Within ML-r2SCAN meta-GGA, tetragonal CdIn$_{2}$SiN$_{4}$ (space group No. 121) is found to have a static dielectric constant of 12.0.

Within ML-r2SCAN meta-GGA, rhombohedral Ca$_{2}$ThHf$_{6}$O$_{16}$ (space group No. 148) is found to have a static dielectric constant of 20.9.

Sr6PdO8 (space group Fm-3m) was studied in ML-r2SCAN meta-GGA, where its static dielectric constant equals 12.2.

Within ML-r2SCAN meta-GGA, rhombohedral Mn$_{2}$ZrSnO$_{6}$ (space group No. 146) is found to have a static dielectric constant of 18.4.